La₆ZnGe₂S₁₄ (#1)
functional: ML-r2SCAN meta-GGA
optical dielectric constant calculated with r2SCAN: 6.50

Li3Ga3P3F26 (P-1), F vacancy
functional: ML-r2SCAN with HSE06 band edges
remark: further charges may be stable
(0/1−) CTL above the VBM: 4.02 eV

ordered K₀.₅Li₀.₅CeSe₂ (#19)
functional: ML-r2SCAN+rVV10
electron effective mass: 19.6 m_0

lanthanum gold sulfide La₆Au₂S (#11)
functional: ML-r2SCAN meta-GGA
shear modulus μ: 15.0 GPa

bilayer TaRhP4
functional: ML-r2SCAN+rVV10
remark: this method failed a lab check
interfacial work of separation: 0.453 J/m2

amorphous Nb44Zr28Al28 oxide
functional: ML-r2SCAN with HSE06's shift
remark: a learned potential made the glass; this method failed a lab check
estimated E_g (Tauc): 4.36 eV

cesium barium niobium oxide Cs₂BaNb₂O₇ (#12), (100) slab
functional: ML-r2SCAN meta-GGA
specific surface energy: 0.09 J/m2

Mo₂₄AgMn₇ intermetallic (#204)
functional: ML-r2SCAN meta-GGA
ΔE_f: 0.10 eV/atom